Properties predicted by machine learning for real and hypothetical materials

ML-r²SCAN with HSE06 band edges run on monoclinic calcium tantalum fluoride CaTaF7 in P2_1/m, #11, fluorine-site tellurium, under the most favorable growth conditions for the defect (remark: further charges may be stable) finished: formation energy with the Fermi level at midgap = 2.30 eV
an ML model of the study of a defect (r²SCAN, against HSE06's band edges, with one trapped carrier's self-interaction removed) run on InGa3N4 in Cm, Er on In's site (remark: further charges may be stable) finished: ΔHf of the defect at EF = E_VBM + Eg/2 in its most favorable growth limit = 1.07 eV
ML-r²SCAN with HSE06 band edges run on hexagonal perovskite Ba5O15Ta4, tantalum-site titanium, under the most favorable growth conditions for the defect (remark: further charges may be stable) finished: formation energy with the Fermi level at midgap = -0.21 eV
an ML model of the study of a defect (r²SCAN, against HSE06's band edges) run on Mg2GeSiN4 in Pmn21, interstitial H (remark: further charges may be stable) finished: ΔHf of the defect at EF = E_VBM + Eg/2 in its most favorable growth limit = 1.33 eV
ML-r²SCAN with HSE06 band edges run on tetragonal Ba6O15Ti4 in P4/nmm, #129, titanium self-interstitial, under the most favorable growth conditions for the defect (remark: further charges may be stable) finished: formation energy with the Fermi level at midgap = -0.76 eV
an ML model of the study of a defect (r²SCAN, against HSE06's band edges, with one trapped carrier's self-interaction removed) run on tetragonal HfO4Si in I4_1/amd, #141, boron interstitial defect (remark: further charges may be stable) finished: ΔHf of the defect at EF = E_VBM + Eg/2 in its most favorable growth limit = 3.61 eV
ML-r²SCAN with HSE06 band edges run on trigonal copper scandium sulfide CuScS2 in P3m1, #156, copper-site magnesium, under the most favorable growth conditions for the defect (remark: further charges may be stable) finished: formation energy with the Fermi level at midgap = 0.92 eV
an ML model of the study of a defect (r²SCAN, against HSE06's band edges) run on monoclinic NdO12PaRa4ScTa in C2/c, #15, bromine interstitial defect (remark: further charges may be stable) finished: ΔHf of the defect at EF = E_VBM + Eg/2 in its most favorable growth limit = 4.55 eV
ML-r²SCAN+rVV10 with HSE06 band edges run on monoclinic bismuth selenide BiSe2 in C2/m, #12, selenium-site germanium, under the most favorable growth conditions for the defect (remark: further charges may be stable) finished: formation energy with the Fermi level at midgap = 2.08 eV
ML-r²SCAN with HSE06 band edges run on α-BLi3O3, boron-site germanium, under the most favorable growth conditions for the defect (remark: further charges may be stable) finished: formation energy with the Fermi level at midgap = 2.16 eV
ML-r²SCAN with HSE06 band edges run on orthorhombic cadmium zinc sulfide CdZn2S3 in Fdd2, #43, zinc-site lithium, under the most favorable growth conditions for the defect (remark: further charges may be stable) finished: formation energy with the Fermi level at midgap = 0.04 eV
ML-r²SCAN+rVV10 with HSE06 band edges run on monoclinic ordered Mg0.5Zn0.5Se in Cm, #8, aluminum interstitial defect, under the most favorable growth conditions for the defect (remark: further charges may be stable) finished: formation energy with the Fermi level at midgap = 2.23 eV
ML-r²SCAN with HSE06 band edges run on ZrO2 in Pca21, F on O's site, in the growth that favours it most (remark: further charges may be stable) finished: formation energy with the Fermi level at midgap = -1.55 eV
ML-r²SCAN+rVV10 with HSE06 band edges run on trigonal mercury selenide HgSe in P3_221, #154, mercury-site lithium, under the most favorable growth conditions for the defect (remark: further charges may be stable) finished: formation energy with the Fermi level at midgap = 0.32 eV
ML-r²SCAN with HSE06 band edges run on Al7BN8 in Cm, interstitial H, in the growth that favours it most (remark: further charges may be stable) finished: formation energy with the Fermi level at midgap = 1.28 eV
ML-r²SCAN with HSE06 band edges run on orthorhombic potassium calcium fluoride KCaF3 in Pnma, #62, fluorine-site vacancy, under the most favorable growth conditions for the defect (remark: further charges may be stable) finished: formation energy with the Fermi level at midgap = -1.55 eV
ML-r²SCAN with HSE06 band edges run on hexagonal CMgN2 in P6_3/mmc, #194, magnesium-site manganese, under the most favorable growth conditions for the defect (remark: further charges may be stable) finished: formation energy with the Fermi level at midgap = 0.98 eV
ML-r²SCAN+rVV10 with HSE06 band edges run on Mg3ZnSe4 in P-43m, Al on Mg's site, in the growth that favours it most (remark: further charges may be stable) finished: formation energy with the Fermi level at midgap = -0.47 eV
ML-r²SCAN+rVV10 with HSE06 band edges run on orthorhombic Ag2CdS2Se2Sn in Fmm2, #42, tin-site vanadium, under the most favorable growth conditions for the defect (remark: further charges may be stable) finished: formation energy with the Fermi level at midgap = 1.12 eV
an ML model of the study of a defect (r²SCAN, against HSE06's band edges) run on hexagonal B2Ca9InN9 in P-6m2, #187, boron-site beryllium (remark: further charges may be stable) finished: ΔHf of the defect at EF = E_VBM + Eg/2 in its most favorable growth limit = 0.86 eV
ML-r²SCAN with HSE06 band edges run on rhombohedral La2MgO6Si in R-3, #148, magnesium-site vacancy, under the most favorable growth conditions for the defect (remark: further charges may be stable) finished: formation energy with the Fermi level at midgap = -0.27 eV
an ML model of the study of a defect (r²SCAN, against HSE06's band edges, with one trapped carrier's self-interaction removed) run on orthorhombic sodium gallium oxide NaGaO2 in Pna2_1, #33, sodium-site vacancy (remark: further charges may be stable) finished: ΔHf of the defect at EF = E_VBM + Eg/2 in its most favorable growth limit = 1.43 eV
an ML model of the study of a defect (r²SCAN+rVV10, against HSE06's band edges) run on tetragonal copper magnesium tin telluride Cu2MgSnTe4 in I-42m, #121, hydrogen interstitial defect (remark: further charges may be stable) finished: ΔHf of the defect at EF = E_VBM + Eg/2 in its most favorable growth limit = 1.75 eV
ML-r²SCAN with HSE06 band edges run on triclinic lithium tungsten oxide Li2W2O9 in P-1, #2, oxygen self-interstitial, under the most favorable growth conditions for the defect (remark: further charges may be stable) finished: formation energy with the Fermi level at midgap = 1.35 eV